Q: What does ML-r2SCAN+U give for TlAcF<sub>4</sub> in No. 15?
A: The shear modulus is 19.9 GPa.

Q: What does ML-r2SCAN+rVV10 with HSE06 band edges give for ZnSe(110) grown on BiI<sub>3</sub>(01-12)?
A: The valence band discontinuity ΔE<sub>v</sub> (positive if higher in the film) is 0.56 eV.

Task: estimate the ML-HSE06 + spin-orbit coupling result for the Cd<sub>0.75</sub>Zn<sub>0.25</sub>Se/Ge<sub>0.46875</sub>Si<sub>0.53125</sub> interface, strained to Zn<sub>0.5625</sub>Cd<sub>0.4375</sub>Se (001) (remark: this method failed a lab check).
Answer: conduction band discontinuity ΔE<sub>c</sub> (positive if higher in the second layer) 0.08 eV

Q: What does ML-DFT (r2SCAN) give for Sc2VO4(OH)3 in C2/m?
A: The m<sub>h</sub> is 4.7 m₀.

Q: What does ML-r2SCAN, quasi-harmonic to first order give for Ce4UO10 in I4/m?
A: The mean linear thermal expansion coefficient at 300 K from r2SCAN is 9.9 ppm/°C.

Task: estimate the ML-DFT (r2SCAN) result for KCoTiS3 in P21/m (temperature: 300).
Answer: average LTC at 300 K excluding isotope scattering, from r2SCAN Boltzmann transport calculations 2.43 W/m-K

Task: estimate the ML-DD-RSH-CAM result for a S<sub>Be</sub> center in BeS (beryllium sulfide) in No. 216 (remark: further charges may be stable).
Answer: acceptor ionization energy (0/-1) 3.05 eV

Task: estimate the ML-r2SCAN+rVV10 result for K8SnAs4 in Pc.
Answer: m<sub>h</sub> 4.7 m₀